Output of a DFT surrogate for known or invented materials (not calculations)

According to ML-r²SCAN+rVV10, a-Te$_{23}$Lu$_{17.3}$O$_{35.2}$N$_{24.5}$ (remark: a learned potential made the glass) has a mass per unit volume of 6.9 g cm⁻³.